Neural-network predictions for materials that may not exist.

ML-r2SCAN predicts that a-Al2O3 with a Zr3Ba overlayer (remark: a learned potential made the glass; this method failed a lab check) has an effective work function of 3.27 eV.

ML-r2SCAN predicts that a-SiO2 with a Zr3W overlayer (remark: a learned potential made the glass; this method failed a lab check) has an effective work function of 3.60 eV.

ML-r2SCAN gives a-SiO2 with a V3Sr overlayer (remark: a learned potential made the glass; this method failed a lab check) an effective work function of 2.92 eV.

ML-r2SCAN gives a-HfO2 with a crystalline Tl3Ti overlayer (remark: a learned potential made the glass; this method failed a lab check) an effective work function of 3.72 eV.

ML-r2SCAN gives a-Al2O3 with a crystalline Al3W overlayer, interfacial oxygen 2 nm⁻² (remark: a learned potential made the glass; this method failed a lab check) an effective work function of 3.81 eV.

ML-r2SCAN gives a-HfO2 with a largely disordered LuTi overlayer (remark: a learned potential made the glass; this method failed a lab check) an effective work function of 3.40 eV.

ML-r2SCAN gives a-ZrO2 with a largely disordered SrAl overlayer (remark: a learned potential made the glass; this method failed a lab check) an effective work function of 3.52 eV.

ML-r2SCAN predicts that a-ZrO2 with a Nb3Y overlayer (remark: a learned potential made the glass; this method failed a lab check) has an effective work function of 3.62 eV.

ML-r2SCAN gives a-ZrO2 with a Zr3Au overlayer (remark: a learned potential made the glass; this method failed a lab check) an effective work function of 3.72 eV.

ML-r2SCAN predicts that a-Al2O3 with an AlCr overlayer (remark: a learned potential made the glass; this method failed a lab check) has an effective work function of 3.64 eV.

ML-r2SCAN gives a-HfO2 with a Cu3Lu overlayer (remark: a learned potential made the glass; this method failed a lab check) an effective work function of 3.53 eV.

ML-r2SCAN gives a-Al2O3 with a MgCu overlayer (remark: a learned potential made the glass; this method failed a lab check) an effective work function of 3.44 eV.

ML-r2SCAN predicts that a-HfO2 with a W3Be overlayer, interfacial oxygen 2 nm⁻² (remark: a learned potential made the glass; this method failed a lab check) has an effective work function of 4.00 eV.

ML-r2SCAN gives a-Al2O3 with a MnTa overlayer, interfacial oxygen 4.5 nm⁻² (remark: a learned potential made the glass; this method failed a lab check) an effective work function of 4.27 eV.

ML-r2SCAN gives a-HfO2 with a crystalline W3Ta overlayer (remark: a learned potential made the glass; this method failed a lab check) an effective work function of 3.87 eV.

ML-r2SCAN predicts that a-SiO2 with an In3Ir overlayer (remark: a learned potential made the glass; this method failed a lab check) has an effective work function of 4.02 eV.

ML-r2SCAN gives a-HfO2 with a crystalline Ti3Ir overlayer (remark: a learned potential made the glass; this method failed a lab check) an effective work function of 3.71 eV.

ML-r2SCAN predicts that a-HfO2 with a TaMo overlayer (remark: a learned potential made the glass; this method failed a lab check) has an effective work function of 3.80 eV.

ML-r2SCAN gives a-Al2O3 with a crystalline IrZn overlayer (remark: a learned potential made the glass; this method failed a lab check) an effective work function of 4.79 eV.

ML-r2SCAN gives a-SiO2 with a Cu3Mg overlayer (remark: a learned potential made the glass; this method failed a lab check) an effective work function of 3.56 eV.

ML-r2SCAN gives a-HfO2 with a RhW overlayer (remark: a learned potential made the glass; this method failed a lab check) an effective work function of 4.23 eV.

ML-r2SCAN predicts that a-HfO2 with a Sb3Si overlayer (remark: a learned potential made the glass; this method failed a lab check) has an effective work function of 4.41 eV.

ML-r2SCAN predicts that a-HfSiO4 with a Tc3Si overlayer (remark: a learned potential made the glass; this method failed a lab check) has an effective work function of 4.38 eV.

ML-r2SCAN predicts that a-HfO2 with a crystalline AlN overlayer, interfacial oxygen 4.5 nm⁻² (remark: a learned potential made the glass; this method failed a lab check) has an effective work function of 4.19 eV.

ML-r2SCAN predicts that a-Al2O3 with a crystalline MoTaN2 overlayer (remark: a learned potential made the glass; this method failed a lab check) has an effective work function of 4.86 eV.

ML-r2SCAN gives a-ZrO2 with a crystalline AgCo overlayer, interfacial oxygen 7 nm⁻² (remark: a learned potential made the glass; this method failed a lab check) an effective work function of 5.42 eV.

ML-r2SCAN gives a-ZrO2 with a crystalline Ti3HfN4 overlayer (remark: a learned potential made the glass; this method failed a lab check) an effective work function of 3.60 eV.

ML-r2SCAN predicts that a-HfO2 with a crystalline Nb3Ru overlayer, interfacial oxygen 7 nm⁻² (remark: a learned potential made the glass; this method failed a lab check) has an effective work function of 4.20 eV.

ML-r2SCAN predicts that crystalline Lu3Cu on amorphous Al2O3 (remark: a learned potential made the glass; this method failed a lab check) has an effective work function of 3.35 eV.

ML-r2SCAN predicts that a-Al2O3 with a Ca3Au overlayer, interfacial oxygen 4.5 nm⁻² (remark: a learned potential made the glass; this method failed a lab check) has an effective work function of 3.29 eV.

ML-r2SCAN predicts that a-SiO2 with a Hf3Y overlayer (remark: a learned potential made the glass; this method failed a lab check) has an effective work function of 3.34 eV.

ML-r2SCAN predicts that a-Al2O3 with a largely disordered LuOs overlayer, interfacial oxygen 4.5 nm⁻² (remark: a learned potential made the glass; this method failed a lab check) has an effective work function of 3.47 eV.